| crystal | method | remark | predicted Tauc gap [eV] |
|---|---|---|---|
| non-crystalline arsenic-tellurium-selenium (16 at.% As, 77 at.% Te and 7 at.% Se) | ML-r2SCAN with HSE06's shift | a learned potential made the glass; this method failed a lab check | 0.59 |
| non-crystalline Al34.3Mg11.4O36.9N17.4 | ML-r2SCAN with HSE06's shift | a learned potential made the glass; this method failed a lab check | 4.14 |
| non-crystalline Y-Ga-Hf-O (cation ratio Y:Ga:Hf = 53:33:14) | ML-r2SCAN with HSE06's shift | a learned potential made the glass; this method failed a lab check | 4.94 |
| amorphous Ge45S47Te8 | ML-r2SCAN with HSE06's shift | a learned potential made the glass; this method failed a lab check | 1.07 |
| non-crystalline Si-Ba-Al-O (cation ratio Si:Ba:Al = 60:33:7) | ML-r2SCAN with HSE06's shift | a learned potential made the glass; this method failed a lab check | 6.17 |
| non-crystalline (Al0.7Y0.3)2O3 | ML-r2SCAN with HSE06's shift | a learned potential made the glass; this method failed a lab check | 5.77 |
| non-crystalline B-Mg-Si-O (cation ratio B:Mg:Si = 51:39:10) | ML-r2SCAN with HSE06's shift | a learned potential made the glass; this method failed a lab check | 6.62 |
| non-crystalline germanium-tellurium-selenium (36 at.% Ge, 41 at.% Te and 23 at.% Se) | ML-r2SCAN with HSE06's shift | a learned potential made the glass; this method failed a lab check | 0.68 |
| amorphous Ti79In15W6 oxide | ML-r2SCAN with HSE06's shift | a learned potential made the glass; this method failed a lab check | 3.95 |
| non-crystalline indium-germanium-antimony-selenium (49 at.% In, 12 at.% Ge, 28 at.% Sb and 11 at.% Se) | ML-r2SCAN with HSE06's shift | a learned potential made the glass; this method failed a lab check | 0.27 |
| non-crystalline B/Ge-doped SiO2 (12 cation % B and 11 cation % Ge) | ML-r2SCAN with HSE06's shift | a learned potential made the glass; this method failed a lab check | 6.64 |
| amorphous K30Al30Se40 | ML-r2SCAN with HSE06's shift | a learned potential made the glass; this method failed a lab check | 2.71 |
| non-crystalline K-Zr-Zn-O (cation ratio K:Zr:Zn = 60:27:13) | ML-r2SCAN with HSE06's shift | a learned potential made the glass; this method failed a lab check | 4.12 |
| non-crystalline Sr-doped P2O5 (18 cation % Sr) | ML-r2SCAN with HSE06's shift | a learned potential made the glass; this method failed a lab check | 7.30 |
| amorphous Si67La23Ca10 oxide | ML-r2SCAN with HSE06's shift | a learned potential made the glass; this method failed a lab check | 6.56 |
| non-crystalline Al33.7B11.2O30.3N24.8 | ML-r2SCAN with HSE06's shift | a learned potential made the glass; this method failed a lab check | 4.77 |